Output of a DFT surrogate for possibly hypothetical materials

Calculations on LiLuTi2O6 (space group R3) (300 K) with ML-r2SCAN yield an isotope-pure lattice thermal conductivity (LTC) of 4.3 W/m·K.
With ML-r2SCAN+rVV10 with HSE06 band edges, we obtain for a Na substitutional on Cd in AgCdGaTe3 (space group Cm) (growth conditions most conducive to defect formation) (remark: further charges may be stable) a defect formation energy at mid-gap of 0.38 eV.
Calculations on CoGa3 on ZnO(0001) with ML-r2SCAN with HSE06 band edges (remark: this method failed a lab check) yield an n-type barrier height of 0.03 eV.
Calculations on Mg3Cd3TeSe5 (space group P21/c) with ML-DD-r2SCANH with spin-orbit coupling yield a predicted energy gap of 2.70 eV.